# Predictions of a model fitted to DFT for possibly hypothetical materials (not simulated directly)

Cu5Si in Cm by ML-r2SCAN meta-GGA → interband ε2 (1 eV) 40.1
TbZn6In2Ag7 in C222_1 by ML-r2SCAN meta-GGA → vibrational free energy (100 K) 12.7 meV/atom
LiSr2Co2N3 in C2/c, Cr on Co's site, in the growth that favours it most by ML-r²SCAN with HSE06 band edges (remark: further charges may be stable) → formation energy with Fermi level at valence band top (charge +2) 0.26 eV
Rb2Nb2Sb2S11 in P21/m by ML-r²SCAN+rVV10 → Debye temperature 193 K